Learned estimates of DFT results (not calculations)

When amorphous Si$_{20}$Se$_{50}$Sb$_{22}$Te$_8$ is calculated with ML-r2SCAN (remark: a learned potential made the glass), the static relative permittivity is 12.6.